Properties predicted by machine learning for known or invented materials (not calculations)

We ran ML-r²SCAN+U on Sr2La2Mn2FeCoO12 (R3) and found that its bulk modulus is 175 GPa.

When Ge2InRh3 (Pmm2, No. 25) is calculated with ML-r2SCAN meta-GGA, the bulk modulus is 158 GPa.

We ran ML-r2SCAN meta-GGA on Ga3Hg5Y2 (Cmmm, No. 65) and found that its bulk modulus is 70 GPa.

When Ge2Se3 (P-1, No. 2) is calculated with ML-r2SCAN meta-GGA, the bulk modulus is 9.9 GPa.